Properties predicted by machine learning for real and hypothetical materials

We ran ML-r2SCAN on SiPt4Ag in P4/mmm and found that its interband ε2 at 0.5 eV is 50.

We ran ML-r2SCAN on the zirconium arsenide Zr4As5 in P-3m1 and found that its interband ε2 at 0.5 eV is 30.6.

When the strontium yttrium boride Sr3YB24 in P4/mmm is calculated with ML-r2SCAN, the interband ε2 at 0.5 eV is 9.7.

When the barium palladium germanide Ba3Pd7Ge4 in C2/m is calculated with ML-r2SCAN, the interband ε2 at 0.5 eV is 58.

We ran ML-r2SCAN on the titanium hafnium gallium carbide Ti2Hf2GaC3 in P63/mmc and found that its interband ε2 at 0.5 eV is 30.6.

We ran ML-r2SCAN on the Ba-Ag-Al compound Ba2Ag9Al4 in P-3m1 and found that its interband ε2 at 0.5 eV is 89.

We ran ML-r2SCAN on the calcium cobalt aluminum germanide Ca2Co4AlGe3 in I4/mmm and found that its interband ε2 at 0.5 eV is 49.

We ran ML-r2SCAN on Ga5Gd5Ni2Rh3Zr5 in F-43m and found that its interband ε2 at 0.5 eV is 65.

When the yttrium silver indium germanide Y2AgIn3Ge4 in P-4m2 is calculated with ML-r2SCAN, the interband ε2 at 0.5 eV is 62.

When the Pd-Ni compound Pd3Ni in Cmcm is calculated with ML-r2SCAN, the interband ε2 at 0.5 eV is 94.

When Zr2ZnSi in C2 is calculated with ML-r2SCAN, the interband ε2 at 0.5 eV is 49.

When the Co-Ni-W-Au compound Co5Ni6W4Au5 in R-3m is calculated with ML-r2SCAN, the interband ε2 at 0.5 eV is 82.